ML-r2SCAN+rVV10 gives rhombohedral Bi2MgS4 (R-3m) a shear modulus of 22.9 GPa.
ML-DFT-r2SCAN gives orthorhombic Pb3GeS4 (Pmn2_1) a shear modulus of 13.1 GPa.
ML-DFT-r2SCAN gives orthorhombic Rb2Bi(IO3)5 (Aem2) a shear modulus of 19.0 GPa.
ML-DFT-r2SCAN gives Y2NbAl2 (Pmm2) a shear modulus of 40.6 GPa.